Machine-learning estimates, not calculations

| Crystal | Method | Remark | Result |
|---|---|---|---|
| P-3m1 HfTe2(0001) on P63/mmc V2AlC(0001) | surrogate r2SCAN+rVV10 | - | interface separation energy 1.72 J m⁻² |
| K2PdCl4 (100) [P4/mmm] with a Ba2ZnN2 (110) [I4/mmm] overlayer | surrogate r2SCAN+rVV10 | - | interface separation energy 0.5 J m⁻² |
| I-4 ZnAl2Se4(001) on Fd-3m MgAl2O4(100) | surrogate r2SCAN+rVV10 | - | interface separation energy 1.68 J m⁻² |
| AlAs (100) [F-43m] with a CsPbCl3 (100) [Pm-3m] overlayer | surrogate r2SCAN+rVV10 | - | interface separation energy 1.16 J m⁻² |
| P42/mnm CoGa3(100) on Fm-3m La(111) | surrogate r2SCAN+rVV10 | - | interface separation energy 2.76 J m⁻² |
| P21/c MoO2(010) on Pm-3m Ni3Ge(110) | surrogate r2SCAN+rVV10 | - | interface separation energy 2.17 J m⁻² |
| CdS (0001)A [P6_3mc] with an AlSb (111)B [F-43m] overlayer | surrogate r2SCAN+rVV10 | - | interface separation energy 1.57 J m⁻² |
| PdCoO2 (01−12) (delafossite structure)/CuZn (110) interface | surrogate r2SCAN+rVV10 | this method has passed no lab check, and failed one on pairs that react | work of interfacial separation per unit area 2.24 J m⁻² |